Formula, Symmetry, Theory, N(EF) [per eV per atom]
orthorhombic NdAlZnSbRh, Cmmm, ML-r2SCAN, 0.295
tetragonal ZrAl2, I4/mmm, ML-r2SCAN, 0.316
tetragonal TbB2O2, P4/mbm, ML-r2SCAN, 0.100
LaSr2Pd, Cmcm, ML-r2SCAN, 0.82